At the ML-r2SCAN meta-GGA level, orthorhombic ScTiIn4AgS6 (P2_12_12_1, no. 19) shows an E_CB2 − E_CB1 of 0.01 eV. According to ML-r2SCAN meta-GGA, monoclinic BaSnGeO5 (C2/c, no. 15) has an E_CB2 − E_CB1 of 2.63 eV. According to ML-r2SCAN+rVV10, Tl6PbI8 (R-3) has an E_CB2 − E_CB1 of 0.11 eV. At the ML-r2SCAN meta-GGA level, hexagonal YH2F (P6_3/mmc, no. 194) shows an E_CB2 − E_CB1 of 0.37 eV. At the ML-r2SCAN meta-GGA level, monoclinic RbAg2Ca2F7 (P2_1/c, no. 14) shows an E_CB2 − E_CB1 of 1.52 eV. At the ML-r2SCAN+rVV10 level, triclinic Be2H6Cl4OTe (P-1, no. 2) shows an E_CB2 − E_CB1 of 0.10 eV. At the ML-r2SCAN meta-GGA level, cubic Hf3SnO8 (P-43m, no. 215) shows an E_CB2 − E_CB1 of 0.21 eV. At the ML-r2SCAN+rVV10 level, Na3AtBr2 (Immm) shows an E_CB2 − E_CB1 of 2.01 eV.